Machine-learning estimates for real and hypothetical materials:

Ge22H24Rh2O16 (#2); ML-r2SCAN+rVV10; formation energy: -0.7 eV atom⁻¹
YAg3PdO4 (#1); ML-r²SCAN; formation energy: -1.2 eV atom⁻¹
Ce6Y2Zn3AuSe4 (R-3); ML-r²SCAN; predicted energy gap: 0.0 eV
trinickel silicide/AlGaN2(0001) stack; ML-r²SCAN; interfacial energy σ: 1.9 J/m^2